Estimates for ideal, clean interfaces

Formula	Method	Work of separation [J/m²]
CuTe(001) [Pmmn] covered by Ag<sub>3</sub>Sn(100) [Pmmn]	ML-predicted r2SCAN+rVV10	0.6
Nb<sub>3</sub>B<sub>4</sub>(001) [Immm] covered by Ti<sub>6</sub>O(10-10) [P-31c]	ML-predicted r2SCAN+rVV10	4.25